Zn3In6SnSe11S3 in P4/nmm, tetragonal; ML-r²SCAN+rVV10; highest long-wavelength LO phonon frequency ωLO: 337 cm^-1
Mg3Si2O5(OH)4 in P63cm, hexagonal; ML-r²SCAN+rVV10; highest long-wavelength LO phonon frequency ωLO: 3778 cm^-1
Pr2SnO4(CN2) in P-1, triclinic; ML-DFT (r2SCAN); highest long-wavelength LO phonon frequency ωLO: 2170 cm^-1
MgTcF6 in R-3; ML-r²SCAN+U; highest long-wavelength LO phonon frequency ωLO: 688 cm^-1
LiAgF2 (lithium silver fluoride) in C2/m, monoclinic; ML-DFT (r2SCAN); highest long-wavelength LO phonon frequency ωLO: 521 cm^-1
CaSeO4 (calcium selenate) in Pmn21, orthorhombic; ML-DFT (r2SCAN); highest long-wavelength LO phonon frequency ωLO: 955 cm^-1
PbSnS2 in P-1; ML-r²SCAN+rVV10; highest long-wavelength LO phonon frequency ωLO: 291 cm^-1
Ag3CdI3 (silver cadmium iodide) in C2/m, monoclinic; ML-r²SCAN+rVV10; highest long-wavelength LO phonon frequency ωLO: 155 cm^-1